Properties predicted by machine learning:

Rb5Te3Tl in I-42d, tetragonal
functional: ML-r2SCAN+rVV10
predicted band gap: 2.04 eV

tetragonal CdSnP2(110) deposited on hexagonal Zr3Al3C5(0001)
functional: ML-r2SCAN+rVV10
remark: this method failed a lab check
work of separation per unit area: 2.03 J/m^2